# Output of a DFT surrogate for possibly hypothetical materials

CsBa5Tl2Br2F13 (space group Pca21) was studied in ML-r2SCAN+rVV10, where its hole mass parallel to the c-axis equals 8.3 m₀. Within ML-DFT (r2SCAN), K2MgH4 (space group I4/mmm) is found to have a hole mass parallel to the c-axis of 2.67 m₀. Within ML-DFT (r2SCAN), monoclinic La3AlCu3BO9 (space group P21/c) is found to have a hole mass parallel to the c-axis of 4.7 m₀. Within ML-r2SCAN+U, rhombohedral Ti3BiZr2(PO4)6 (space group R3) is found to have a hole mass parallel to the c-axis of 22.4 m₀.